Surrogate-model predictions

surrogate r²SCAN+rVV10 gives orthorhombic Ir₂Si(001) grown on hexagonal vanadium diboride (10-12) an ideal work of separation (W_sep) of 4.38 J/m².
surrogate r²SCAN+rVV10 gives tetragonal titanium diantimonide (101) grown on orthorhombic platinum silicide (011) an ideal work of separation (W_sep) of 1.72 J/m².
surrogate r²SCAN+rVV10 gives D019 trititanium aluminide (0001) grown on orthorhombic perovskite barium titanate (100) (remark: this method failed a lab check: work of separation) an ideal work of separation (W_sep) of 2.82 J/m².
surrogate r²SCAN+rVV10 gives nickel monoaluminide (110) on lanthanum indate (001) (orthorhombic perovskite structure) (remark: this method failed a lab check: a work of adhesion's change between two substrates) a separation work of 2.01 J/m².
surrogate r²SCAN+rVV10 predicts that orthorhombic Y₃TaO₇(010) grown on cubic rubidium iodide (100) has an ideal work of separation (W_sep) of 0.57 J/m².
surrogate r²SCAN+rVV10 predicts that α-Ti₃AlC₂(0001) grown on hexagonal Ta₂AlC(0001) has an ideal work of separation (W_sep) of 5.54 J/m².
surrogate r²SCAN+rVV10 predicts that tetragonal Cr₅B₃(101) grown on cubic silicon(100) (remark: this method failed a lab check: work of separation) has an ideal work of separation (W_sep) of 3.79 J/m².
surrogate r²SCAN+rVV10 predicts that face-centered cubic palladium(111) grown on α-ZnAl₂S₄(110) (remark: this method failed a lab check: work of separation) has an ideal work of separation (W_sep) of 1.56 J/m².
surrogate r²SCAN+rVV10 predicts that orthorhombic Na₂PtO₂(010) grown on tetragonal Ba₃In₂O₆(001) has an ideal work of separation (W_sep) of 0.76 J/m².
surrogate r²SCAN+rVV10 predicts that hexagonal tantalum disilicide (10-11) grown on hexagonal dysprosium(0001) has an ideal work of separation (W_sep) of 3.25 J/m².
surrogate r²SCAN+rVV10 predicts that hexagonal rhenium(0001) grown on orthorhombic calcium chloride (110) (remark: this method failed a lab check: work of separation) has an ideal work of separation (W_sep) of 0.45 J/m².
surrogate r²SCAN+rVV10 gives P-3m1 SiTe2(0001) on F-43m BAs(110) (remark: this method failed a lab check: work of separation) an ideal work of separation (W_sep) of 0.49 J/m².
surrogate r²SCAN+rVV10 gives fcc copper(100) grown on orthorhombic indium(I) bromide (010) (remark: this method failed a lab check: work of separation) an ideal work of separation (W_sep) of 0.98 J/m².
surrogate r²SCAN+rVV10 predicts that body-centered cubic vanadium(100) grown on hexagonal NbAu₂(11-20) has an ideal work of separation (W_sep) of 3.88 J/m².
surrogate r²SCAN+rVV10 gives hexagonal Pt₂Ge(10-10) grown on orthorhombic indium oxyfluoride (011) (remark: this method failed a lab check: work of separation) an ideal work of separation (W_sep) of 1.15 J/m².
surrogate r²SCAN+rVV10 gives bct indium(101) grown on monoclinic cobalt monogermanide (110) an ideal work of separation (W_sep) of 2.4 J/m².
surrogate r²SCAN+rVV10 gives CsCl-type VTc(110) grown on orthorhombic Cu₂SnTe₃(010) an ideal work of separation (W_sep) of 2.23 J/m².
surrogate r²SCAN+rVV10 predicts that B2 NdCd(100) grown on A15 Nb₃Te(100) has an ideal work of separation (W_sep) of 3.21 J/m².
surrogate r²SCAN+rVV10 predicts that cubic LaCd(100) grown on rhombohedral magnesium cyanamide (11-20) (remark: this method failed a lab check: work of separation) has an ideal work of separation (W_sep) of 1.09 J/m².
surrogate r²SCAN+rVV10 gives cubic germanium(100) grown on orthorhombic lanthanum scandate (001) an ideal work of separation (W_sep) of 1.22 J/m².
surrogate r²SCAN+rVV10 predicts that cubic cesium lead chloride (100) grown on ilmenite-type calcium stannate (10-14) has an ideal work of separation (W_sep) of 0.84 J/m².
surrogate r²SCAN+rVV10 predicts that Fm-3m Co2FeSi(111) on R-3m RbSmO2(10-14) (remark: this method failed a lab check: work of separation) has an ideal work of separation (W_sep) of 1.35 J/m².
surrogate r²SCAN+rVV10 gives cubic SrHg(100) grown on orthorhombic dicalcium stannide (001) (remark: this method failed a lab check: work of separation) an ideal work of separation (W_sep) of 1.22 J/m².
surrogate r²SCAN+rVV10 predicts that rhombohedral boron subarsenide (0001) grown on cubic indium phosphide (110) has an ideal work of separation (W_sep) of 2.03 J/m².
surrogate r²SCAN+rVV10 predicts that Pm-3m SmRh(111) on Pnma TiSi(001) has an ideal work of separation (W_sep) of 3.26 J/m².
surrogate r²SCAN+rVV10 gives orthorhombic chromium monoboride (111) grown on cubic ceria(111) (remark: this method failed a lab check: work of separation) an ideal work of separation (W_sep) of 1.87 J/m².
surrogate r²SCAN+rVV10 gives hexagonal magnesium(0001) grown on cubic HfRu(110) an ideal work of separation (W_sep) of 2.5 J/m².
surrogate r²SCAN+rVV10 predicts that Fm-3m PaN(111) on 6H SiC(0001)A (remark: this method failed a lab check: work of separation) has an ideal work of separation (W_sep) of 4.37 J/m².
surrogate r²SCAN+rVV10 predicts that tetragonal Zr₃Te(110) grown on layered perovskite Ca₃Ti₂O₇(100) (remark: this method failed a lab check: work of separation) has an ideal work of separation (W_sep) of 2.15 J/m².
surrogate r²SCAN+rVV10 gives cubic ScPt₃(111) grown on CaCu5-type YCo₅(0001) an ideal work of separation (W_sep) of 4.01 J/m².
surrogate r²SCAN+rVV10 predicts that cubic cobalt monosilicide (100) grown on tetragonal tungsten monoboride (112) has an ideal work of separation (W_sep) of 3.94 J/m².
surrogate r²SCAN+rVV10 gives orthorhombic Te₂SO₇(010) grown on hexagonal beryllium oxide (11-20) an ideal work of separation (W_sep) of 0.31 J/m².